Estimates, from a fitted model

Table. ML-estimated Debye temperature [K].
Zn0.84Pd0.036Ni0.144Pt0.98 287
ScFe2Si 543
BaHfZr3N6 465
Zr2Ni0.1Fe0.9 256
Mn1.69Rh0.31 408
ZnMnRu3Se4O16 328
Nb0.9Hf0.1 243
AlPt5O 265
NbTaAlVZr 276
La(MgPd)2 203
Mn3Pt5 299
CsY3O3F4 357
SmFeSeO 267
Fe0.15Ni0.85B 635
DyAl7Ni5 495
TaTe1.7S0.3 162